{"compound": "magnesium rhodium silicide MgRh2Si", "space_group": "Pmmm", "system": "(1 1 2) facet", "method": "ML-r²SCAN", "specific surface energy [J/m²]": 1.58}
{"compound": "bcc W", "system": "Sc at infinite dilution", "method": "ML-r²SCAN", "heat of solution ΔH_sol from the pure element [eV]": 0.17}
{"compound": "Ni3B/3C-SiC(110)", "method": "ML-r²SCAN", "γ_int [J/m²]": 1.86}
{"compound": "Tb3Sn4GeSe5(0001) slab", "space_group": "R-3m", "method": "ML-r²SCAN", "specific surface energy [J/m²]": 0.16}
{"compound": "YPd3 on GaAs(110)", "method": "ML-r2SCAN with HSE06 band edges", "remark": "this method failed a lab check", "Schottky barrier height for electrons [eV]": 0.67}
{"compound": "ordered Sn0.5Ge0.5Te", "space_group": "P63mc", "method": "ML-HSE06 with spin-orbit coupling", "estimated E_gap [eV]": 0.13}
{"compound": "intermetallic YMg14Sn(0 1 0) slab", "space_group": "Amm2", "method": "ML-r²SCAN", "specific surface energy [J/m²]": 0.70}
{"compound": "lanthanum terbium yttrium oxide La3TbY2O9", "space_group": "R-3m", "method": "ML-HSE06", "remark": "4f levels left out", "estimated E_gap [eV]": 5.28}